ML-r2SCAN with HSE06 band edges predicts that Dy incorporated on the Ca sublattice (Dy(Ca)) in olivine-type Ca₂GeS₄ (remark: further charges may be stable; 4f levels left out) has a charge-state transition level (+/0) referenced to the VBM of 3.09 eV.